Estimates for ideal, clean interfaces

| compound | theory | remark | work of separation [J/m²] |
|---|---|---|---|
| α-Al(110) deposited on cubic RbGeI3(100) | estimated r2SCAN+rVV10 | this method failed a lab check: work of separation | 0.59 |
| cubic Pd3Sn(111) deposited on hexagonal CuScO2(10-10) | estimated r2SCAN+rVV10 | this method failed a lab check: work of separation | 0.9 |
| Pnnm PtGe2(010) on Fm-3m KF(100) | estimated r2SCAN+rVV10 | this method failed a lab check: work of separation | 0.29 |
| tetragonal MoSi2(001) deposited on rhombohedral NaRhO2(10-14) | estimated r2SCAN+rVV10 | this method failed a lab check: work of separation | 3.6 |
| tetragonal WSi2(110) deposited on tetragonal TaAs(103) | estimated r2SCAN+rVV10 | - | 2.47 |
| hexagonal NbB2(10-11) deposited on hexagonal Re(0001) | estimated r2SCAN+rVV10 | - | 4.11 |
| NaCl-type NdTe(100) deposited on cubic LaS(100) | estimated r2SCAN+rVV10 | - | 0.77 |
| cubic RuAl(110) deposited on orthorhombic Mo2C(010) | estimated r2SCAN+rVV10 | - | 4.47 |
| tetragonal Mo5Si3(110) deposited on cubic Co2MnSi(110) | estimated r2SCAN+rVV10 | - | 4 |
| cubic AlAs(110) deposited on triclinic Nb2Se9(001) | estimated r2SCAN+rVV10 | - | 0.44 |
| CsCl-type LiTl(110) deposited on cubic SrTiO3(110) | estimated r2SCAN+rVV10 | this method failed a lab check: work of separation | 1.04 |
| Au(111)/Al-terminated Ti2AlC(0001) | estimated r2SCAN+rVV10 | this method has passed no lab check, and failed one on pairs that react | 3.05 |
| cubic LaTe(100) deposited on α-MoB(001) | estimated r2SCAN+rVV10 | - | 2.07 |
| hexagonal MoC(10-11) deposited on trigonal Si3N4(10-10) | estimated r2SCAN+rVV10 | this method failed a lab check: work of separation | 2.72 |
| cubic Mo3Ga(100) deposited on rhombohedral BaGeF6(01-12) | estimated r2SCAN+rVV10 | this method failed a lab check: work of separation | 0.99 |
| α-Ti3AlC2(0001) deposited on bcc Ra(110) | estimated r2SCAN+rVV10 | - | 1.39 |